formula, space group, theory, result
MnSeO4F, "C2/c, monoclinic", ML-r²SCAN+U shifted to the HSE06 gap, birefringence Δn at long wavelengths 0.18
Zn2Mg3Cs2TeO9, "P-31m, trigonal", ML-r²SCAN+U, in-plane (ab) hole effective mass 2.6 m₀
AlAgSiSe4, "I-4, tetragonal", ML-r²SCAN+rVV10 shifted to the HSE06 gap, index of refraction at 589 nm 2.6
fcc Cu(100)/ε-Cu15Si4(110) interface, -, ML-r²SCAN+rVV10, CPD 0.1 eV